Surrogate-model predictions for materials that may not exist:

ML-r2SCAN meta-GGA predicts that orthorhombic SrPtGa$_{2}$ intermetallic [Cmcm] has a root-mean-square Fermi velocity of 6.23 ×10⁵ m/s.

ML-r2SCAN meta-GGA predicts that tetragonal Sc$_{12}$CuIn$_{3}$ intermetallic [P4/mmm] has a DOS at E$_{F}$ with SOC of 0.76 per eV per atom.

ML-r²SCAN+rVV10 gives Pm-3m LaPd3(111) on I-42d SiO2(001) an interface dipole of -3.32 eV.

ML-r2SCAN meta-GGA predicts that tetragonal BaAu$_{6}$Al$_{12}$ intermetallic [P$\bar{4}$2$_{1}$c] has a minimum unscreened ħω_p over polarizations of 2.91 eV.

ML-r2SCAN meta-GGA predicts that CoHfSbO6 [P42nm] has an elastic constant C$_{33}$ of 429 GPa.

ML-r2SCAN meta-GGA predicts that orthorhombic barium zinc gold oxide (Ba$_{8}$Zn$_{3}$Au$_{3}$O$_{5}$) [Pmmm] has a ratio of absorption cross-section to particle volume for a small sphere suspended in water at wavelengths of 400 to 700 nm of 22.5 μm²/μm³.

ML-r²SCAN+rVV10 with HSE06 band edges predicts that Se on As's site in InGa2As3 [Cmc21] (in the growth that favours it most) (remark: further charges may be stable) has a defect formation energy at the valence band maximum (q = -1) of 2.61 eV.

ML-r2SCAN meta-GGA gives trigonal Mg$_{3}$SiTeMoO$_{11}$ [P312] a cohesive energy of 5.23 eV/atom.

ML-r2SCAN meta-GGA gives La2In2GaAg6 [I4/mcm] an ε″ (interband, 2 eV) of 14.9.

ML-r²SCAN+rVV10 predicts that tetragonal yttrium lutetium telluride (YLuTe) [I4/mmm] (remark: probably metallic, and in good metals electrons carry most of the heat) has a minimum lattice thermal conductivity κ$_{min}$ of 0.489 W m-1 K-1.

ML-r2SCAN meta-GGA predicts that Sc8TlIn7Rh8 [P4/nmm] has an intensity reflection coefficient at 633 nm of 53.3 %.

ML-r2SCAN meta-GGA predicts that BeSe [Fm-3m] has a position of the strongest infrared absorption band of 273 cm^-1.